# Machine-learning estimates for materials that may not exist

We ran ML-r2SCAN meta-GGA on VRh on a CdZnTe2(110) substrate and found that its interfacial energy γ is 0.84 J m-2.
When Lu on a F-terminated diamond(110) substrate is calculated with ML-r2SCAN meta-GGA, the interfacial energy γ is -5.79 J m-2.